Estimates, from a fitted model

For each compound: ML-estimated formation energy [eV/atom]; ML-estimated Debye temperature θ_D [K]
FOPr is -4.2 385
SmTm₅ [P6/mmm] is -0.06 185
O₃₄Zr₁₃ is -3.2 539
CsF₄H₃ [R3̄c] is -2.0 176
AlIn₃ is -0.01 146
Cl₁₁Dy₂Ta is -2.0 171
MgB3F11 is -3.2 324
Y1.2Sc1.8Te5 is -1.4 220
In₃Ta is 0.03 262
Br₈Fe₂Sn is -0.78 136
Cs₂EuF₆Na is -3.5 240
CaCu₂ is -0.13 265
PbTi₂ is -0.22 272
GdCoS₀.₄₄₅₂O₂.₅₂₂₈ is -2.5 368
Fe₂In₃ [P3̄m1] is 0.03 259
CuSi₆ is 0.02 514
HoS₄V [I4₁/amd] is -1.4 270
Sn3Ir is -0.30 252
As₃Pd₁₉V₂ is -0.27 257
MoO₁₁Se₂Sr₂ is -1.9 325
InMn₂O₁₁Ta is -1.7 292
Br2O5 is 0.03 222
Pd0.975Mn1.05Te0.897Se0.078 is -0.51 174
InLuO₃ is -2.9 399
AgKTe is -0.70 172
Br₆GdRb₃ [R3̄] is -2.1 130
CrO is -1.9 513
Br₆STl₂ is -0.49 121
La2B2 is -0.38 297
Cu₃HTe₂ is -0.06 195
CdCo2 is 0.15 295
Hf0.1Zr0.9Se0.9 is -1.4 339